Machine-learning estimates, not calculations

formula	method	remark	work of separation [J/m²]
tetragonal BPO₄(100) with a hexagonal ScTe(101̄0) overlayer	ML-r2SCAN+rVV10	this method failed a lab check: work of separation	0.76
orthorhombic Co₂Si(101) with a face-centered cubic Ni(111) overlayer	ML-r2SCAN+rVV10	-	4.57
tetragonal LaCuOSe(100) with an orthorhombic VB(010) overlayer	ML-r2SCAN+rVV10	this method failed a lab check: work of separation	2.11
rhombohedral AlF₃(101̄4) with a cubic MgAg(100) overlayer	ML-r2SCAN+rVV10	this method failed a lab check: work of separation	0.76
C2221 Y3TaO7(100) on Ama2 Sr2GeSe4(010)	ML-r2SCAN+rVV10	-	1.32
orthorhombic Ag₃Sn(100) with a tetragonal Ti₃Ge(110) overlayer	ML-r2SCAN+rVV10	-	2.23
Hf(0001) on MgB-ended MgB2(10−14) (aluminium diboride structure)	ML-r2SCAN+rVV10	this method has passed no lab check, and failed one on pairs that react	3.66
Ir(111)/W-terminated W₂B(001) stack	ML-r2SCAN+rVV10	this method has passed no lab check, and failed one on pairs that react	6.28
cubic CaF₂(110) with a cubic Na₂S(110) overlayer	ML-r2SCAN+rVV10	-	0.6
trigonal ZrTe₂(0001) with a cubic BaMoO₃(100) overlayer	ML-r2SCAN+rVV10	-	0.97
tetragonal SnO₂(100) with a tetragonal TaAs(001) overlayer	ML-r2SCAN+rVV10	this method failed a lab check: work of separation	4.2
Ga(010) on Na2O(111) (antifluorite structure)	ML-r2SCAN+rVV10	this method failed a lab check: a work of adhesion's change between two substrates	0.75
γ′-Cu₃Al(100) with a tetragonal CuAu(101) overlayer	ML-r2SCAN+rVV10	-	3.01
Fd-3m LuRh2(110) on F-43m InP(110)	ML-r2SCAN+rVV10	this method failed a lab check: work of separation	2.89
trigonal SrZn₂P₂(0001) with a tetragonal Sn(110) overlayer	ML-r2SCAN+rVV10	this method failed a lab check: work of separation	0.7
tetragonal TiAl(110) with a cubic Co₂MnSi(111) overlayer	ML-r2SCAN+rVV10	-	4.13
cubic NbN(100) with a hcp Tl(0001) overlayer	ML-r2SCAN+rVV10	-	1.09
tetragonal Nb₅Te₄(110) with an anti-ThCr2Si2-type Gd₂BiO₂(101) overlayer	ML-r2SCAN+rVV10	-	0.85
cubic LiCl(100) with a cubic TaC(100) overlayer	ML-r2SCAN+rVV10	this method failed a lab check: work of separation	0.38
cubic MgAu(110) with a rhombohedral LaCuO₃(101̄4) overlayer	ML-r2SCAN+rVV10	-	2.67
hexagonal WN(101̄2) with a rhombohedral Sb(0001) overlayer	ML-r2SCAN+rVV10	-	2.26
rhombohedral Bi₂Te₃(0001) with a hexagonal NdGa₂(0001) overlayer	ML-r2SCAN+rVV10	this method failed a lab check: work of separation	1.75
orthorhombic SiS₂(010) with a cubic LaPt₂(110) overlayer	ML-r2SCAN+rVV10	this method failed a lab check: work of separation	0.76
Pbcn FeAl3Si2(100) on I4/mmm TaNi2(001)	ML-r2SCAN+rVV10	-	3.94
cubic MgPd(100) with a tetragonal InBi(001) overlayer	ML-r2SCAN+rVV10	-	2
P42/mnm MoO2(100) on P-421m AgYTe2(101)	ML-r2SCAN+rVV10	this method failed a lab check: work of separation	1.12
orthorhombic PtGe₂(101) with a tetragonal Ni₃P(100) overlayer	ML-r2SCAN+rVV10	-	2.7
cubic Ir(111) with a tetragonal Ni₂B(110) overlayer	ML-r2SCAN+rVV10	-	4.63
monoclinic HfSe₃(001) with a cubic TiW(110) [bcc (110)] overlayer	ML-r2SCAN+rVV10	this method failed a lab check: work of separation	3.19
rhombohedral KBrO₃(112̄0) with a trigonal Ag₂BaS₂(101̄1) overlayer	ML-r2SCAN+rVV10	-	0.45
P4/nmm SnO(001) on I-4 Cu2ZnSnS4(100)	ML-r2SCAN+rVV10	-	0.57
InSe(0001) (P6₃/mmc) with a rhombohedral Sb₂TeSe₂(0001) overlayer	ML-r2SCAN+rVV10	-	0.28